crystal; theory; remark; work of separation (WoS) [J/m²]
hexagonal Tl(10-10) covered by cubic ThP(100); ML-r2SCAN+rVV10; this method failed a lab check; 1.04
cubic KZnF₃(110) covered by hexagonal MoP(10-11); ML-r2SCAN+rVV10; this method failed a lab check; 0.90
cubic SiGe(110) covered by cubic YPt₂(110), lattice match 2; ML-r2SCAN+rVV10; this method failed a lab check; 2.94
hexagonal Pd₂Si(0001) covered by monoclinic Zn₂V₂O₇(021); ML-r2SCAN+rVV10; this method failed a lab check; 1.26
Fm-3m HfN(100) on P4/mmm NbIr(110); ML-r2SCAN+rVV10; this method failed a lab check; 3.47
R-3m GeSb2Te4(0001) on P-3m1 Co2AlSi2(0001); ML-r2SCAN+rVV10; this method failed a lab check; 0.69
P63/mmc Nb4AlC3(0001) on Cmcm ZrSi2(021); ML-r2SCAN+rVV10; this method failed a lab check; 3.93
cubic GaP(110) covered by cubic Ac(100); ML-r2SCAN+rVV10; this method failed a lab check; 1.88
hexagonal WSe₂(0001) covered by hexagonal WC(10-10); ML-r2SCAN+rVV10; this method failed a lab check; 0.42
tetragonal InGaSb₂(001) [zincblende (100)] covered by cubic LaMg(100); ML-r2SCAN+rVV10; this method failed a lab check; 2.33
tetragonal Cu₂CdGeTe₄(001) covered by orthorhombic Mg₂SiO₄(100); ML-r2SCAN+rVV10; this method failed a lab check; 0.69
P3121 Se(10-10) on Pnma PdGe(011); ML-r2SCAN+rVV10; this method failed a lab check; 0.84
hexagonal Li₃P(0001) covered by hexagonal Si₃N₄(0001); ML-r2SCAN+rVV10; this method failed a lab check; 2.34
tetragonal K₂PdCl₄(201) covered by orthorhombic LaRh(010), lattice match 2; ML-r2SCAN+rVV10; this method failed a lab check; 1.37
cubic Th₃Sb₄(110) covered by hexagonal VB₂(10-11); ML-r2SCAN+rVV10; this method failed a lab check; 1.85
orthorhombic BaAg₂(011) covered by hexagonal Zn(0001); ML-r2SCAN+rVV10; this method failed a lab check; 1.22
orthorhombic CuSbS₂(001) covered by hexagonal WS₂(0001); ML-r2SCAN+rVV10; this method failed a lab check; 0.32
monoclinic Nb₆C₅(11-1) covered by hexagonal Pd₂Ge(10-10); ML-r2SCAN+rVV10; this method failed a lab check; 3.27
Im-3m W(110) on P63/mmc NiAs(10-10); ML-r2SCAN+rVV10; this method failed a lab check; 3.31
hexagonal BN(0001) covered by orthorhombic FeAl₃Si₂(001), lattice match 2; ML-r2SCAN+rVV10; this method failed a lab check; 0.33
cubic MgPd(100) covered by orthorhombic BaCu₄S₃(011); ML-r2SCAN+rVV10; this method failed a lab check; 1.85
Pnnm FeP2(101) on I4/mcm Mo2B(001); ML-r2SCAN+rVV10; this method failed a lab check; 5.14
Cmce P(010) on Fm-3m CaF2(110), fit 2; ML-r2SCAN+rVV10; this method failed a lab check; 0.28
cubic BN(100) covered by cubic Ag(111); ML-r2SCAN+rVV10; this method failed a lab check; 1.22
Pnma SrHfO3(001) on Fm-3m PbS(100); ML-r2SCAN+rVV10; this method failed a lab check; 0.91
cubic Ge(100) covered by rhombohedral Sb₂Te₂Se(0001); ML-r2SCAN+rVV10; this method failed a lab check; 0.59
cubic CaS(100) covered by rhombohedral Bi₂GeTe₄(0001); ML-r2SCAN+rVV10; this method failed a lab check; 0.32
orthorhombic LaRhO₃(100) covered by hexagonal BeO(10-10); ML-r2SCAN+rVV10; this method failed a lab check; 1.59
rhombohedral PdCoO₂(0001) covered by tetragonal SrTiN₂(001), lattice match 3; ML-r2SCAN+rVV10; this method failed a lab check; 2.57
orthorhombic FeAl₃Si₂(100) covered by hexagonal Nb₅N₆(0001); ML-r2SCAN+rVV10; this method failed a lab check; 2.48
cubic Si(100) covered by orthorhombic LaRh(010); ML-r2SCAN+rVV10; this method failed a lab check; 2.48
trigonal BeF₂(10-11) covered by cubic YSb(100); ML-r2SCAN+rVV10; this method failed a lab check; 0.64